# Approximate values from a learned model for real and hypothetical materials (not calculations)

niobium germanium carbide in P6$_3$/mmc
functional: ML-r2SCAN
remark: without LO-TO splitting
top optical phonon: 623 cm-1

Ca$_3$SiO$_4$Br$_2$ in P$\bar{4}$2m
functional: ML-HSE06
remark: without LO-TO splitting
top optical phonon: 953 cm-1

Ca6TcO8 in I4/mmm
functional: ML-r2SCAN+U
remark: without LO-TO splitting
top optical phonon: 579 cm-1

CaHf$_7$O$_{15}$ in P1
functional: ML-r2SCAN
remark: without LO-TO splitting
top optical phonon: 776 cm-1

Ba2BiInTe5 in Cmc21
functional: ML-r2SCAN+rVV10
remark: without LO-TO splitting
top optical phonon: 191 cm-1

CaNi(CO3)2 in P-1
functional: ML-r2SCAN+U
remark: without LO-TO splitting
top optical phonon: 1469 cm-1

Nb$_3$AsP$_2$Se$_{10}$S$_5$ in P1
functional: ML-r2SCAN
remark: without LO-TO splitting
top optical phonon: 566 cm-1

Mn3Ni2 in R-3
functional: ML-r2SCAN
remark: without LO-TO splitting
top optical phonon: 271 cm-1

MgTeO$_3$·6H$_2$O in R3
functional: ML-PBEsol+U
remark: without LO-TO splitting
top optical phonon: 3449 cm-1

Li$_2$BaSnTe$_4$ in R3c
functional: ML-r2SCAN+rVV10
remark: without LO-TO splitting
top optical phonon: 300 cm-1

RaCa6O(PO4)4 in P-1
functional: ML-r2SCAN
remark: without LO-TO splitting
top optical phonon: 1107 cm-1

LiSiAl$_7$O$_{14}$H$_5$ in R3m
functional: ML-r2SCAN
remark: without LO-TO splitting
top optical phonon: 2704 cm-1

Mg$_3$Zr$_2$FeNiSb$_4$ in P6$_3$mc
functional: ML-r2SCAN+rVV10
remark: without LO-TO splitting
top optical phonon: 294 cm-1

CaMg2F6 in P-31m
functional: ML-r2SCAN
remark: without LO-TO splitting
top optical phonon: 510 cm-1

RaCaLuNpO$_6$ in Ibca
functional: ML-r2SCAN
remark: without LO-TO splitting
top optical phonon: 700 cm-1

Bi$_2$BeB$_2$O$_7$ in P$\bar{4}$2$_1$m
functional: ML-r2SCAN
remark: without LO-TO splitting
top optical phonon: 1135 cm-1